Surrogate-model predictions for possibly hypothetical materials (not calculations):

We ran ML-r2SCAN with HSE06 band edges on F replacing S in Sr₂P₂S₆ (P2₁/c) (in the growth limit that most favours this defect) (remark: further charges may be stable) and found that its defect formation energy E^f for a mid-gap Fermi level is 1.40 eV.
We ran an ML model of the study of a defect (r2SCAN+rVV10, against HSE06's band edges) on Nd replacing Cd in Ag₂CdSnSeS₃ (Cm) (remark: further charges may be stable) and found that its ΔHf of the defect at EF = E_VBM + Eg/2 in its most favorable growth limit is 1.25 eV.
We ran an ML model of the study of a defect (r2SCAN+rVV10, against HSE06's band edges) on B on Si's site in SiS2 (P-3m1) (remark: further charges may be stable) and found that its ΔHf of the defect at EF = E_VBM + Eg/2 in its most favorable growth limit is 1.56 eV.
We ran ML-r2SCAN with HSE06 band edges on Co replacing Hf in ordered Ti₀.₅Hf₀.₅O₂ (I4₁md) (in the growth limit that most favours this defect) (remark: further charges may be stable) and found that its defect formation energy E^f for a mid-gap Fermi level is 0.98 eV.
We ran ML-r2SCAN with HSE06 band edges on Fe replacing Be in Cu₂BeSiSe₄ (I4̄2m) (in the growth limit that most favours this defect) (remark: further charges may be stable) and found that its defect formation energy E^f for a mid-gap Fermi level is 0.20 eV.
When Os replacing Zr in tetragonal ZrO₂ (in the growth limit that most favours this defect) is calculated with ML-r2SCAN with HSE06 band edges (remark: further charges may be stable), the defect formation energy E^f for a mid-gap Fermi level is 1.77 eV.
When the Li interstitial in Sr₃Ga₄O₉ (P1̄) is calculated with an ML model of the study of a defect (r2SCAN, against HSE06's band edges) (remark: further charges may be stable), the ΔHf of the defect at EF = E_VBM + Eg/2 in its most favorable growth limit is -0.62 eV.
We ran ML-r2SCAN with HSE06 band edges on Sn replacing In in Sr₃InRhO₆ (R3̄c) (in the growth limit that most favours this defect) (remark: further charges may be stable) and found that its defect formation energy E^f for a mid-gap Fermi level is 0.51 eV.